## monoclinic SrLaMgTaO₆ (space group Pc, no. 7), Al_Mg
ML-HSE06 results
remark: further charges may be stable
E(+/0) - E_VBM: 5.12 eV